{"formula": "ZnBeSi2N4", "sg": "Pc", "case": "(210) surface", "xc": "ML-r²SCAN", "γ_surf [J/m^2]": 2.34}
{"formula": "russellite Bi2WO6", "case": "Nb on the W site, in the growth that favours it most", "xc": "ML-r²SCAN with HSE06 band edges", "remark": "further charges may be stable", "defect formation energy E^f for a mid-gap Fermi level [eV]": 0.57}